This document contains no calculations or measurements, only machine-learned estimates of what each named method would give. Some random noise has been added.

Checked the surrogate hybrid DFT (HSE06) pair binding energy for neutral defects (isolated defects minus complex) for Cr on Si's site next to Cr on Si's site in diamond cubic Si (Fd-3m) and got about 2.3 eV.
Q: What is the surrogate r2SCAN+rVV10 separation energy per unit area (after relaxation, impurity kept on the side that minimizes the energy) for the Be (0001)/YB2 (10-11) interface with 7.6e14 Cl atoms per square centimetre (remark: this method has passed no lab check, and failed one on pairs that react)? A: 0.4 J/m².
Next is the sulfur–chlorine complex (S_O–Clᵢ) in tetragonal SnO, where surrogate hybrid DFT (HSE06) puts the binding energy (neutral pair from neutral constituents, positive if bound) at about 0.5 eV.
For a single Ta interstitial at the a-La0.9Ga0.1O1.5/SiGe (001) interface (remark: an idealized interface; a learned potential made the glass), surrogate DFT (r2SCAN) gives the interface segregation energy as -3.3 eV.
We consider Ag on Ge's site next to W on Ge's site in zinc-blende SiGe (F-43m, an ordered alloy), for which the surrogate hybrid DFT (HSE06) binding energy (positive if they attract) (between neutral defects) is 0.5 eV.
At the surrogate DFT (r2SCAN) level, the interface segregation energy (referenced to the dopant inside the semiconductor, negative if the best interface site attracts it) for the H interstitial at the Ge (110) face beneath a layer of Fe (remark: an idealized interface) is -1.3 eV.
Estimated binding energy E$_{b}$ for neutral pair from neutral constituents (positive = bound) for the Au$_{Si}$–Cr$_{i}$ center in zincblende SiGe (ordered arrangement of the alloy atoms) (surrogate hybrid DFT (HSE06)): 1.5 eV.
With exchange and correlation described by surrogate DFT (r2SCAN), the work of separation for Pt (111) deposited over O at a dose of 7.7e14 cm^-2 on PtCoO2 (01-12) (remark: not checked against measurements) is about 1.0 J/m².
For the binding energy of the complex (neutral pair from neutral constituents, energy released on pairing) for interstitial Ni next to interstitial Ta in diamond-cubic Ge (Fd-3m), the surrogate hybrid DFT (HSE06) value is about 0.9 eV.
In the case of the C_Ge-Zr_Ge associate in zinc blende Si₀.₅Ge₀.₅ (an ordered alloy), the binding energy (positive if they attract) (between neutral defects) from surrogate hybrid DFT (HSE06) is 0.6 eV.
As for Zr at an interstitial site attached to the dopant-decorated vacancy Be2V in Si (elemental silicon) (remark: all defects neutral), the stepwise interstitial binding energy with surrogate hybrid DFT (HSE06) comes out at 3.25 eV.
The short answer is that the surrogate hybrid DFT (HSE06) sequential binding energy (energy with which the preformed neutral cluster holds one further neutral interstitial) for the defect in Ge made by adding the O_i defect to a vacant site bordered by four Sn in substitutional positions is about 1.51 eV.
Surrogate hybrid DFT (HSE06) vacancy-dopant cluster binding energy (amount by which the neutral cluster lies below all its isolated neutral parts) for the dopant-decorated vacancy BAl3V in Ge: about 1.4 eV.
For a system consisting of the N interstitial at an interface site in the YC2/Si (110) stack (remark: an idealized interface), the surrogate DFT (r2SCAN) energy of segregation (dopant at the optimal interface site minus dopant in the semiconductor) is -1.88 eV.
